Machine-learning estimates, not calculations

Calculations on a Hf–B defect pair (Hf(Zr)–B(Zr)) in monoclinic ZrO₂ with estimated DFT-HSE06 yield a binding energy Eb for B(Zr)[3−] + Hf(Zr)[0] -> (B(Zr)-Hf(Zr))[3−] (positive if bound) of 0.04 eV.
With ML-DFT-HSE06, we obtain for a Zn–Ag defect pair (Zn(Si)–Ag(Si)) in Si a binding energy Eb for Ag(Si)[0] + Zn(Si)[1−] -> (Ag(Si)-Zn(Si))[1−] (positive if bound) of 1.69 eV.